Surrogate-model predictions for possibly hypothetical materials:

Mg<sub>3</sub>HgS<sub>4</sub> (space group P-43m)
functional: ML-r²SCAN+rVV10
mean linear thermal expansion at 300 K: 4.5 ppm/K